Surrogate-model predictions

copper(100) on selenium(10-10) by ML-estimated r2SCAN+rVV10 (remark: this method failed a lab check: work of separation) => work of separation 1.8 J/m^2
copper niobium selenide (110) on sodium chloride (110) by ML-estimated r2SCAN+rVV10 => work of separation 0.6 J/m^2